Estimated by a model fitted to DFT

ML-HSE06 run on monoclinic HfO2 in P21/c, Cd_Hf-N_O pair (remark: shallow levels aren't counted) finished: ε(+3/+2) above the valence band maximum = 1.05 eV
estimated HSE06 run on corundum (Al2O3), Br on O's site next to Ti on Al's site (remark: shallow levels aren't counted) finished: transition level above valence band (+2/+1) = 3.54 eV
ML-predicted HSE06 run on wurtzite GaN in P63mc, O on N's site next to Ta on Ga's site (remark: shallow levels aren't counted) finished: position of the +3/+2 level above the VBM = 1.74 eV
ML-estimated HSE06 run on 4H-SiC, Sc substituting for Si as a nearest neighbour of the Li interstitial (remark: shallow levels aren't counted) finished: transition level above valence band (+1/0) = 0.12 eV